A fitted model's guesses for possibly hypothetical materials (not simulated directly).

We ran ML-r²SCAN+U on Co5Ta2Si2O14 in P-1 and found that its me* is 10.7 m_0.

We ran ML-r2SCAN on K3Bi2Sb4Se9Cl3 in P2_1/m (remark: without LO-TO splitting) and found that its highest Γ-point phonon frequency is 254 cm^-1.

We ran ML-r²SCAN+rVV10 on BH6C2OSF2 in P-1 and found that its hole effective mass is 5.1 m_0.

When a VSn2 contact on O-terminated diamond(001) is calculated with ML-r²SCAN with HSE06 band edges (remark: this method failed a lab check), the φBn is 3.29 eV.

When CsKZnBiHS4 in I4_1 is calculated with ML-r2SCAN, the static dielectric constant κ is 14.7.

We ran ML-r2SCAN on PrAsO3 in P2_1/c (temperature: 300) and found that its lattice contribution to the thermal conductivity at 300 K (directional average, single isotope per element, r2SCAN + BTE) is 4.2 W/(m K).

We ran ML-r²SCAN+rVV10 with HSE06 band edges on the cubic germanium telluride (100)/SnF3(110) heterojunction, lattice match 3 and found that its VBO (GeTe − SnF3) is 3.24 eV.

When an isolated Cr solute atom in Sn in Fd-3m is calculated with ML-r2SCAN, the heat of solution with respect to the pure elemental solute is 1.82 eV.